Machine-learning estimates, not calculations

| Formula | Functional | Remark | Work of separation (WoS) [J/m^2] |
|---|---|---|---|
| hexagonal Zr₅Al₃C(0001) on a rhombohedral RbSmSe₂(0001) substrate | estimated r2SCAN+rVV10 | this method failed a lab check: work of separation | 0.57 |
| trigonal SiTe₂(0001) on a hexagonal Re(10-11) substrate | estimated r2SCAN+rVV10 | - | 2.86 |
| cubic ThN(100) on a tetragonal Y₂BiO₂(001) substrate | estimated r2SCAN+rVV10 | - | 1.75 |
| I4/m Nb5Te4(110) on Pm-3m NdHg(100) | estimated r2SCAN+rVV10 | - | 1.8 |